NbPd2 (space group Immm); ML-PBEsol with spin–orbit coupling; bulk resistivity at room temperature 12.1 micro-ohm cm
C12H12ClBaN2O3 (space group P-1); ML-r²SCAN+rVV10; hole effective mass 11.1 m_0
Zn2Sn (space group Imm2); ML-DFT (r2SCAN); bulk resistivity at room temperature 14.0 micro-ohm cm
K2Sn2Se5 (space group C2/c); ML-r²SCAN and r²SCAN+rVV10; static dielectric constant ε_0 11.3
AlSbTeS2 (space group Cmc21), temperature: 300; ML-r²SCAN+rVV10; mean κ_lat at 300 K with no phonon–isotope scattering (r2SCAN phonon BTE) 2.29 W/mK
TiSi2(010) [Cmcm] grown on rhombohedral Sb(01-15); ML-r²SCAN+rVV10 (remark: this method failed a lab check); work of separation W_sep 1.50 J/m^2
zinc cadmium selenocyanate (space group I-4); ML-DFT (r2SCAN); shear modulus of elasticity 3.76 GPa
amorphous YTeOxNy (Y:Te = 67:33, O:N = 89:11); ML-hybrid DFT (HSE06) (remark: a learned potential made the glass); estimated band gap (tail states included) 3.57 eV
CaIrSiO5 (space group C2/c); ML-DFT (r2SCAN); compression modulus 138 GPa
MnCdCu4Ge2S8 (space group P3m1), at 300 K; ML-DFT (r2SCAN); monoisotopic lattice thermal conductivity 4.2 W/mK
ErSi on In2AsP(001); ML-DFT (r2SCAN); interface energy per unit area -0.39 J/m^2
Sc2MgSnN (space group P4/mmm); ML-DFT (r2SCAN); shear modulus of elasticity 77 GPa
HgBe3Te4 (space group P-43m), Be vacancy (V(Be)) diffusion, ion charge: 2, path: the easiest; ML-r²SCAN+rVV10 on a learned potential's paths; E_mig 1.42 eV
InTaS4 (space group P21/c), H interstitial; an ML model of the study of a defect (r²SCAN+rVV10, against HSE06's band edges) (remark: further charges may be stable); ΔE_f of the defect at midgap under optimal growth conditions for its formation 0.25 eV
ordered Al1.75In5.25Ni (space group Fmm2); ML-DFT (r2SCAN) (remark: without LO-TO splitting); highest optical phonon frequency at Γ 291 cm⁻¹
Li6MgF2Cl6 (space group P2/c); ML-DFT (r2SCAN); m_e* 0.50 m_0